Estimates, from a fitted model

Columns: ML-estimated shear modulus [GPa]; ML-estimated Debye characteristic temperature [K]
Ca3Ga2 | 17.2 265
F10 Ni3 Zn2 | 44.2 448
Tb0.1Nd0.9 | 16.7 157
CaMg(GeO3)2 | 62 519
Ba1 O17 Sr4 Ta4 Ti1 | 70 403
Fe4 P1 Si2 W1 | 104 465
tetragonal As2 Be1 Sn1 (space group I-42d, tetragonal) | 43.4 347
Cr0.7Fe0.3 | 103 552
Co3 Mg1 Sn2 | 67 374
Nd1 O1 Ta2 | 62 251
Te3 W2 | 17.3 139
HfMo1.84Se0.16O8 | 33.5 338
ordered Ca0.5Sr0.5SiO3 | 55 538
Nb3 W2 | 68 303
H1 La1 O2 | 34.5 341
Mg2 S4 Si1 | 32.6 420
C3 In1 Ta4 | 130 404
Cs0.95K0.05CdF3 | 27.3 285
Mn0.98Ba0.0001Mg0.0099Ca0.01CO3 | 47.8 529
Se5 Ta2 | 23.2 187
Zn2Ge | 36.2 321
Co2 Ge1 Tl1 | 48.9 263
dysprosium sesquiselenide | 32.8 235
TiO1.97S0.03 | 95 723